Estimates for ideal, clean interfaces

When an orthorhombic LaGaO₃ (001)/cubic InSb (110) stack is calculated with ML-r2SCAN+rVV10, the work of separation is 0.7 J/m².
We ran ML-r2SCAN+rVV10 on a cubic MgAu (110)/monoclinic Pd₇Se₂ (001) stack and found that its work of separation is 2.3 J/m².
When Pm-3m ScAl3(110) on P-3m1 MgI2(0001) is calculated with ML-r2SCAN+rVV10 (remark: this method failed a lab check: work of separation), the work of separation is 0.3 J/m².
We ran ML-r2SCAN+rVV10 on a tetragonal MoSi₂ (110)/hexagonal Zr₅Si₃ (0001) stack and found that its work of separation is 3.7 J/m².
When a cubic Ti₂C (100)/fcc Au (110) stack is calculated with ML-r2SCAN+rVV10, the work of separation is 3.1 J/m².
When a cubic ZrMo₂ (100)/Ruddlesden-Popper Ca₃Ti₂O₇ (100) stack is calculated with ML-r2SCAN+rVV10 (remark: this method failed a lab check: work of separation), the work of separation is 2.1 J/m².
When an orthorhombic BaSi₂O₅ (100)/hexagonal LiO (10-10) stack is calculated with ML-r2SCAN+rVV10, the work of separation is 0.8 J/m².
When a cubic YIr₂ (100)/orthorhombic Ru₂Si (010) stack is calculated with ML-r2SCAN+rVV10, the work of separation is 3.9 J/m².